Estimates, from a fitted model

Columns: ML-estimated E_g [eV]; ML-estimated volume per atom [Å³]; ML-estimated coefficient of linear thermal expansion [10⁻⁶/K]; ML-estimated formation enthalpy [eV/atom]
Cs2P4Zn5 = 1.4 23 19.9 -0.48
MnBC5Cl1.8Br0.2O5 = 4.0 17.5 13.5 -1.0
AsCsPbS4 = 2.0 29 24.3 -0.59
Na4O5Se = 3.7 12.5 27.4 -1.7
Ce2Tm3Fe5S16 = 0.74 19.7 11.6 -1.4
Tl2S3 = 1.7 26 20.7 -0.24
GaHg3PSe4Br4 = 2.2 29 24.0 -0.52
Br4Pb = 2.1 36 32.3 -0.56
Al0.39Ga0.61As = 1.9 23 5.7 -0.51
Yb0.8Y0.2BrO = 3.3 19.8 14.8 -3.1
Sr2ZnAs2 = 1.3 27 14.7 -1.0
Rb2Se0.5S0.5Br6 = 2.1 33 41.0 -1.0
STe = 1.4 28 27.9 0.00
DyRbSe2 = 3.0 30 16.0 -2.0
CsY2Ti2Se2O5 = 1.4 18.1 13.2 -3.0
CsTa3S2O12 = 3.9 15.2 9.8 -2.4
NdSe0.03S0.97Br = 3.0 28 17.3 -2.3
STbTe = 1.0 25 12.6 -1.7
GeKLa7Se13 = 1.9 27 14.4 -2.0
Ag2BaS4Si = 2.4 23 13.7 -1.1
AsPb0.82Eu0.18Se3 = 1.1 27 15.8 -0.40
GaO3Yb = 3.9 11.2 8.6 -3.0
Ga0.92B0.08N = 3.5 11.1 4.6 -0.73
BaBiCuSe3 = 1.0 27 15.8 -1.0
Sr2B4.9N0.1ClO9 = 6.3 12.2 15.4 -2.9
TmAl6TlAg2Te12 = 1.5 31 11.4 -0.62
Cl2Mn3Nd2O5 = 3.3 15.6 13.0 -2.7
Li2Zr0.04C0.96N2 = 4.5 11.7 22.0 -0.69
CaH5C5O6 = 4.3 10.1 21.6 -1.0
Lu0.92Tm0.08VO4 = 3.7 12.9 4.7 -3.1
BiClO4PY = 3.4 15.6 11.7 -2.6
Br3P2Zn4 = 2.5 23 18.7 -0.78